# A fitted model's guesses for possibly hypothetical materials (not simulated directly)

When C2/m TaTe2(20-1) on F-43m GaAs(110) is calculated with ML-r²SCAN+rVV10 (remark: this method failed a lab check), the work of separation W<sub>sep</sub> is 0.26 J/m2.

When triclinic Ag<sub>2</sub>TiCs<sub>2</sub>GeF<sub>12</sub> in P1 is calculated with ML-DFT-r2SCAN, the E<sub>f</sub> is -2.77 eV/atom.

We ran ML-DFT-HSE06 on tetragonal V<sub>2</sub>FeK<sub>2</sub>O<sub>7</sub> (001) in P-42<sub>1</sub>m (from the bulk band edges) and found that its ionization potential is 3.68 eV.

When amorphous Se<sub>0.29</sub>Si<sub>0.27</sub>As<sub>0.27</sub>Ge<sub>0.17</sub> is calculated with an ML model of a learned potential, the density is 4.01 g/cm3.

We ran ML-r²SCAN+rVV10 on monolayer WSe2 on Zn(10-10) and found that its rigid work of separation is 0.40 J/m2.

We ran ML-DFT-r2SCAN on amorphous Ni<sub>0.49</sub>B<sub>0.39</sub>Nb<sub>0.09</sub>Fe<sub>0.03</sub> (remark: a learned potential made the glass; the modulus is about 15% above a fully relaxed glass's) and found that its modulus of elasticity in tension is 187 GPa.

We ran ML-r²SCAN+rVV10 on SiGe(110) (F-43m)/CsAlF<sub>4</sub>(001) (P4/mbm) (remark: this method failed a lab check) and found that its work of separation W<sub>sep</sub> is 0.12 J/m2.

We ran ML-DFT-r2SCAN on RbTaV2O8 in P2/c and found that its estimated electronic band gap is 3.01 eV.

When SnTe(100) (Fm-3m) with a MoC(10-10) (P-6m2) overlayer is calculated with ML-r²SCAN+rVV10 with HSE06 band edges (remark: this method failed a lab check), the electron Schottky barrier is 0.41 eV.

When tetragonal NbMoGaO<sub>6</sub> (110) in P4<sub>2</sub>nm (from the bulk band edges) is calculated with ML-DFT-HSE06, the ionization potential is 6.52 eV.

When triclinic Zn<sub>2</sub>Hg<sub>2</sub>Te<sub>3</sub>Se in P1 is calculated with ML-r²SCAN+rVV10, the E<sub>f</sub> is -0.37 eV/atom.

When monoclinic FeNbMn<sub>2</sub>Sr<sub>6</sub>O<sub>13</sub> in C2/c is calculated with ML-DFT-r2SCAN (remark: without LO-TO splitting), the maximum zone-center phonon frequency (no LO-TO splitting) is 765 cm^-1.